A fitted model's guesses for known or invented materials

crystal  symmetry  case  theory  result
CuCa  No. 40  -  ML-DFT (r2SCAN)  average acoustic velocity 2.59 km s⁻¹
Cr2InPO6  No. 146  for T = 300 K  ML-r²SCAN+U  median speed of heat-carrying phonons 3.89 km s⁻¹